crystal; space group; functional; imaginary part of the interband dielectric function at 1.5 eV
Al₅In₂Si₂ (aluminum indium silicide); Cmce; ML-DFT-r2SCAN; 55.1
Y₅Se₇ (yttrium selenide); C2/m; ML-DFT-r2SCAN; 1.82
Sc3Ta3FeCo3W2; I-42m; ML-DFT-r2SCAN; 29.2
LaScAu₅Si₂ (lanthanum scandium gold silicide); P4/mmm; ML-DFT-r2SCAN; 21.0
SrGaAl intermetallic; P6̄m2; ML-DFT-r2SCAN; 17.7
YHf₁₅Ge₁₆ (yttrium hafnium germanide); Cm; ML-DFT-r2SCAN; 24.9
SrPd₃Al₂ intermetallic; Cmcm; ML-DFT-r2SCAN; 21.6
Mn₄GeAs₃; Pm3̄m; ML-DFT-r2SCAN; 17.8
FeSiBRuPt; Cmmm; ML-DFT-r2SCAN; 24.5
Ti₄CuAuN₂ (titanium copper gold nitride); P6̄m2; ML-DFT-r2SCAN; 25.2
YZr₇Sc₂Al₁₄Pd₁₀; C2/m; ML-DFT-r2SCAN; 26.5
Ir₂PdZn₄ intermetallic; I4/mmm; ML-DFT-r2SCAN; 25.2
HfBaSbAu₂; I4mm; ML-DFT-r2SCAN; 13.8
Ti₂AuNi intermetallic; P4/mmm; ML-DFT-r2SCAN; 17.1
KCu₄Sb₂ (potassium copper antimonide); R3̄m; ML-DFT-r2SCAN; 4.79
YMg₇Ag₅ intermetallic; Imm2; ML-DFT-r2SCAN; 12.5
Te8AsPd5Au2; Pmma; ML-r²SCAN+rVV10; 25.1
Y₄La₂AsS; P2/m; ML-r²SCAN+rVV10; 18.0
Ta3GaGe2; P63/mmc; ML-DFT-r2SCAN; 28.9
Pd4Pt5Ga4; I4/m; ML-DFT-r2SCAN; 26.5
Ba₂Ni₄InAl intermetallic; P3̄m1; ML-DFT-r2SCAN; 15.3
BaMg₆Ga₂ intermetallic; P4/mmm; ML-DFT-r2SCAN; 34.9
TlInRh₂S₂ (thallium indium rhodium sulfide); P6̄2m; ML-DFT-r2SCAN; 18.7
CaMg2Au3; C2/m; ML-DFT-r2SCAN; 20.7
Mg6Pd2In; Immm; ML-DFT-r2SCAN; 26.3
LiIn7Bi4Pt8; P4mm; ML-DFT-r2SCAN; 26.5
YZrAu₄Zn₂ intermetallic; P4/mmm; ML-DFT-r2SCAN; 15.9
Cu₄Al₁₁ intermetallic; P1̄; ML-DFT-r2SCAN; 44.0
Er3AlC; Pm-3m; ML-DFT-r2SCAN; 13.6
Zr₂MgGe₃ (zirconium magnesium germanide); F4̄3m; ML-DFT-r2SCAN; 22.6
Y₈Al₄PSe₃; C2/m; ML-DFT-r2SCAN; 15.1
La₄CoAu₃ intermetallic; P4/mmm; ML-DFT-r2SCAN; 17.6